Estimates, from a fitted model

Columns: ML-estimated C_11 [GPa]; ML-estimated thermal conductivity [W/(cm K)]; ML-estimated Young's modulus [GPa]; ML-estimated highest Raman-active frequency [cm⁻¹]; ML-estimated Debye temperature [K]
P0.85Pt0.15 = 219, 0.11, 181, 504, 450
AgSi = 138, 0.23, 103, 367, 310
F2 (P63/mmc) = 6.7, 0.025, 8.7, 1116, 160
O0.9Te0.1 = 34.1, 0.028, 29.9, 1279, 240
K4SnCl8 = 21.9, 0.0075, 16.9, 305, 180
Tb2Zr2O7 = 311, 0.020, 231, 771, 520
Eu0.92Ba0.08 = 21.0, 0.010, 19.7, 107, 120
K5ZnBr3Cl4 = 32.4, 0.0076, 21.9, 251, 180